A fitted model's guesses for known or invented materials (not simulated directly).

We ran ML-r2SCAN+rVV10 with HSE06 band edges on hexagonal AuSn(10-11) on orthorhombic InSbS3(001) (remark: this method failed a lab check) and found that its hole barrier is 1.77 eV. We ran ML-r²SCAN on Mn3GaC (Pm-3m, #221) and found that its vibrational free energy (298 K) is 11 meV/atom. We ran ML-r2SCAN with HSE06's shift on amorphous Fe36Mg33Sn21Ga10 oxide (remark: a learned potential made the glass; this method failed a lab check) and found that its refractive index at 633 nm is 1.936. When Ta3Al (P4/mmm) is calculated with ML-r²SCAN, the elastic constant (C44) is 109.0 GPa. When the Y_{La} defect in LaOF (R-3m, #166) (in the growth limit that most favours this defect) is calculated with ML-r2SCAN with HSE06 band edges (remark: further charges may be stable), the formation energy with Fermi level at valence band top (charge +1) is -0.74 eV. We ran ML-HSE06 on Sr2BeN2 (P-1, #2) and found that its electronic polarisability is 11.1 Å³ per formula unit. We ran ML-r²SCAN on Mg8Rh2Pd (C2/m, #12) and found that its lowest plasma frequency is 4.46 eV. When YV2Tc2Co (Pmma, #51) is calculated with ML-r²SCAN, the lead of parallel spins over the best other order is -6 meV per magnetic atom. When RhIrPt2 (P4mm, #99) is calculated with ML-r²SCAN, the width of hyperbolic range is 0.000 eV. We ran ML-r²SCAN on MoMnRh2 (I4/m) and found that its wavelength (dip in reflectance) is 562 nm. When Ra4MnO5 (P4_2, #77) is calculated with ML-HSE06, the net magnetic moment is 0.000 μB/atom. When Li2Tl2O3S (C2, #5) is calculated with ML-HSE06, the estimated band gap with spin-orbit coupling is 1.70 eV.